ZnCdTe2 (P-4m2), Al on Cd's site by ML-r2SCAN+rVV10 with HSE06 band edges (remark: further charges may be stable) -> ε(0/-) − E_v 1.95 eV